Surrogate-model predictions

ML-estimated HSE06 predicts that the Cl_O-Cr_i complex in monoclinic ZrO2 (remark: shallow levels aren't counted) has a depth of the -1/-2 level below the CBM of 0.06 eV.
ML-estimated HSE06 gives I replacing a Sb atom next to Se in place of one Sb atom in zinc-blende GaSb in F-43m (remark: shallow levels aren't counted) a transition level below conduction band (+3/+1) of 0.41 eV.